These calculated values have been blurred a little, so none is exact

Formula; Space group; Case; Functional; Remark; Result
GaN; -; interstitial Si atom with charge +4, wurtzite; approximate r2SCAN; In r2SCAN another form that isn't compact lies up to 0.1 eV below the one that the barrier counts from; migration barrier (within the (0 0 1) plane) 2.04 eV
ZnS; F-43m; Al migration by the interstitial mechanism, zinc-blende, charge +1; approximate r2SCAN; -; diffusion barrier (in all three dimensions) 1.31 eV
wurtzite BeO; -; diffusing Fe interstitials in the 0 charge state, unpaired electrons: 2; approximate r2SCAN; -; energy barrier for diffusion (excluding formation) (within the (0 0 1) plane) 0.23 eV
zinc-blende CdTe; -; interstitial Co atom, q = +1, unpaired electrons: 2; approximate r2SCAN; The search reached its limit of time before it had tried every likely hop, so a lower path is likelier than usual; diffusion barrier (in all three dimensions) 0.01 eV
GaP; -; La(i) in charge state +3, zinc-blende; approximate r2SCAN; -; activation energy for migration (in all three dimensions) 1.23 eV
HfZrO4; -; interstitial Fe with charge 0, ordered ferroelectric, unpaired electrons: 2; approximate r2SCAN; -; migration barrier (along [1 0 0]) 2.11 eV
bulk 2H-MoS2; -; O_S + V_S complex in charge state 0; approximate r2SCAN; "At the highest saddle the closed shell isn't the lowest electronic state; If the spin changes on the way, to 2 unpaired electrons, the barrier in r2SCAN could be as low as 2.74 eV; If the spin changes on the way, to 2 unpaired electrons, the barrier in HSE06 could be as low as 2.54 eV"; migration barrier (within the (0 0 1) plane) 3.14 eV